ML estimates (not first-principles results):

When a neutral Np vacancy in NpO(SO4) in C2/c (Np-rich) is calculated with ML-r²SCAN, the defect formation energy is 12.39 eV.
When a neutral La vacancy in orthorhombic La3Zn4Si4 in Immm (in the lanthanum-rich limit) is calculated with ML-r²SCAN, the defect formation energy is 3.87 eV.
When a neutral Au vacancy in trigonal Mg6AuZn2 in P-3m1 (in the gold-rich limit) is calculated with ML-r²SCAN, the defect formation energy is 1.79 eV.
When a neutral B vacancy in orthorhombic AsNiB in Pnma (in the boron-rich limit) is calculated with ML-r²SCAN, the defect formation energy is 0.14 eV.